At the ML-r2SCAN+rVV10 level, rhombohedral Cs2OHBr (R3) (remark: without LO-TO splitting) shows a top optical phonon of 2987 cm⁻¹.

According to ML-r2SCAN+rVV10, TlCuTiTe3 (P21/m) (remark: without LO-TO splitting) has a top optical phonon of 239 cm⁻¹.

According to ML-r²SCAN, monoclinic lanthanum molybdenum oxide (La2MoO6) (C2/c) (remark: without LO-TO splitting) has a top optical phonon of 878 cm⁻¹.

According to ML-r2SCAN+rVV10, orthorhombic CdRbPS4 (Cmc21) (remark: without LO-TO splitting) has a top optical phonon of 588 cm⁻¹.

According to ML-r²SCAN, monoclinic sodium niobium oxide (NaNbO3) (Cc) (remark: without LO-TO splitting) has a top optical phonon of 916 cm⁻¹.

At the ML-r2SCAN+rVV10 level, orthorhombic GeIrSe (Pbca) (remark: without LO-TO splitting) shows a top optical phonon of 303 cm⁻¹.

At the ML-r2SCANh level, BaRa4O5 (R-3m) (remark: without LO-TO splitting) shows a top optical phonon of 384 cm⁻¹.

At the ML-r2SCAN+rVV10 level, monoclinic HgSb2Se4 (C2/m) (remark: without LO-TO splitting) shows a top optical phonon of 224 cm⁻¹.

At the ML-r²SCAN level, tetragonal Na4S3N4 (I-42d) (remark: without LO-TO splitting) shows a top optical phonon of 1567 cm⁻¹.

At the ML-r2SCAN+U level, monoclinic MgCrO5Pd (C2/c) (remark: without LO-TO splitting) shows a top optical phonon of 878 cm⁻¹.

At the ML-r²SCAN level, rhombohedral hafnium lanthanum nitride (Hf2LaN2) (R-3m) (remark: without LO-TO splitting) shows a top optical phonon of 507 cm⁻¹.

At the ML-r²SCAN level, monoclinic intermetallic SrCaMg2 (P21/c) (remark: without LO-TO splitting) shows a top optical phonon of 219 cm⁻¹.

According to ML-PBE0, orthorhombic barium strontium dysprosium oxide (BaSrDy4O8) (Pmc21) (remark: without LO-TO splitting) has a top optical phonon of 629 cm⁻¹.

According to ML-r2SCAN+rVV10, monoclinic chromium titanium sulfide (CrTi2S4) (C2/m) (remark: without LO-TO splitting) has a top optical phonon of 381 cm⁻¹.

At the ML-HSEsol level, rhombohedral cesium beryllium antimonide (Cs4BeSb2) (R-3m) (remark: without LO-TO splitting) shows a top optical phonon of 714 cm⁻¹.

According to ML-HSE, monoclinic tin tungsten oxide (Sn5WO13) (P21/c) (remark: without LO-TO splitting) has a top optical phonon of 863 cm⁻¹.

According to ML-r²SCAN, triclinic C9H11NO6S (P-1) (remark: without LO-TO splitting) has a top optical phonon of 3371 cm⁻¹.

At the ML-HSE level, triclinic SnNiYbLa2O8 (P-1) (remark: without LO-TO splitting) shows a top optical phonon of 652 cm⁻¹.

According to ML-r2SCAN+rVV10, orthorhombic yttrium manganese indium sulfide (YMnInS3) (Pnma) (remark: without LO-TO splitting) has a top optical phonon of 337 cm⁻¹.

At the ML-HSEsol level, KZn2CsTe4 (I-42m) (remark: without LO-TO splitting) shows a top optical phonon of 200 cm⁻¹.

At the ML-r²SCAN level, orthorhombic Al6KCsO4N4 (C222) (remark: without LO-TO splitting) shows a top optical phonon of 922 cm⁻¹.

At the ML-r2SCAN+U level, monoclinic MnBa2As2O6 (C2/m) (remark: without LO-TO splitting) shows a top optical phonon of 758 cm⁻¹.

According to ML-r2SCANh, Si4B12O13 (P-3m1) (remark: without LO-TO splitting) has a top optical phonon of 1430 cm⁻¹.

At the ML-r²SCAN level, monoclinic potassium niobium selenide (K5NbSe5) (C2/c) (remark: without LO-TO splitting) shows a top optical phonon of 309 cm⁻¹.

According to ML-r²SCAN, tetragonal Y5SiSe4 (I4/m) (remark: without LO-TO splitting) has a top optical phonon of 290 cm⁻¹.

At the ML-HSE level, LiAgZrO3 (C2/c) (remark: without LO-TO splitting) shows a top optical phonon of 705 cm⁻¹.

At the ML-r²SCAN level, Fr2KZrOF5 (I4mm) (remark: without LO-TO splitting) shows a top optical phonon of 684 cm⁻¹.

According to ML-r²SCAN, tetragonal Ti2Zr2CdCa3O12 (P42) (remark: without LO-TO splitting) has a top optical phonon of 821 cm⁻¹.

At the ML-r²SCAN level, tetragonal calcium thorium vanadium oxide (CaThV2O8) (I-4) (remark: without LO-TO splitting) shows a top optical phonon of 868 cm⁻¹.

According to ML-r2SCAN+U, Mg14SrNiO16 (P4/mmm) (remark: without LO-TO splitting) has a top optical phonon of 660 cm⁻¹.

According to ML-r²SCAN, triclinic rhenium tin fluoride (ReSnF6) (P1) (remark: without LO-TO splitting) has a top optical phonon of 634 cm⁻¹.

According to ML-r²SCAN, monoclinic barium indium oxide (BaIn2O4) (P21/c) (remark: without LO-TO splitting) has a top optical phonon of 660 cm⁻¹.